Surrogate-model predictions

compound, theory, remark, work of separation [J/m²]
P4/mmm TiAl (110) on a P-6m2 InSe (0001) substrate, surrogate r2SCAN+rVV10, this method failed a lab check: work of separation, 1.21
P63/mmc AuSn (10-10) on a Fm-3m Li2O (111) substrate, surrogate r2SCAN+rVV10, this method failed a lab check: work of separation, 0.52
Sc (0001)/Ti-ended Ti3SiC2 (0001) (312 MAX structure) interface, surrogate r2SCAN+rVV10, "this method has passed no lab check, and failed one on pairs that react", 3.12
P-43n Ag3PO4(110) on Pnma LaYO3(001), surrogate r2SCAN+rVV10, -, 1.37
Fm-3m PrH2(110) on Pnma Pt2Ge3(100), surrogate r2SCAN+rVV10, -, 2.15
Cmcm Fe3Al2Si4 (010) on a P6/mmm ScB2 (10-11) substrate, surrogate r2SCAN+rVV10, -, 2.76
P6/mmm YCu5 (11-21) on a Fm-3m Rh (110) substrate, surrogate r2SCAN+rVV10, -, 3.99
R-3m Sb (0001) on an I-42d CuPN2 (100) substrate, surrogate r2SCAN+rVV10, this method failed a lab check: work of separation, 1.33
Fm-3m Al (111) on a Pm-3m SrTl (110) substrate, surrogate r2SCAN+rVV10, -, 1.39
P6/mmm LaCu2 (0001) on a P6/mmm YB2 (10-11) substrate, surrogate r2SCAN+rVV10, -, 2.74
Pnma Cr3C2(001) on Pm-3m Fe4N(100), surrogate r2SCAN+rVV10, -, 5.65
Pm-3m HfRu (100) on a C2/m CoGe (110) substrate, surrogate r2SCAN+rVV10, -, 4.31
R-3m CuCrO2 (1-102) on a Fm-3m CaSe (100) substrate, surrogate r2SCAN+rVV10, -, 0.63
Fd-3m YPt2(110) on Cmce BaSiN2(010), surrogate r2SCAN+rVV10, this method failed a lab check: work of separation, 1.59
Fm-3m TiN (100) on an I4/mmm TiH2 (112) substrate, surrogate r2SCAN+rVV10, -, 2.72
Pd (001)/LiYF4 (101) (scheelite structure) interface, surrogate r2SCAN+rVV10, this method failed a lab check: a work of adhesion's change between two substrates, 0.53
P213 RhSi (111) on a Fm-3m Ir2P (111) substrate, surrogate r2SCAN+rVV10, -, 4.39
C2/c Cu6Sn5 (110) on a P4/mmm TiAl (101) substrate, surrogate r2SCAN+rVV10, -, 2.7
C2/m Ti8Se3 (20-1) on a P63/mmc Be (10-11) substrate, surrogate r2SCAN+rVV10, -, 3.62
Cr(110) on TiAl-ended Ti3AlC(111) (antiperovskite structure), surrogate r2SCAN+rVV10, "this method has passed no lab check, and failed one on pairs that react", 4.42
Cd (0001)/Zr-ended SrZrO3 (010) (orthorhombic perovskite structure) interface, surrogate r2SCAN+rVV10, this method failed a lab check: a work of adhesion's change between two substrates, 0.7
Fm-3m Cu (111) on a Pm-3n Nb3Sn (100) substrate, surrogate r2SCAN+rVV10, -, 3.14
Fm-3m RbI (110) on a P42/nmc ZrO2 (100) substrate, surrogate r2SCAN+rVV10, -, 0.5
P-6m2 MoP (10-10) on an I4/mmm PbF4 (001) substrate, surrogate r2SCAN+rVV10, this method failed a lab check: work of separation, 1.85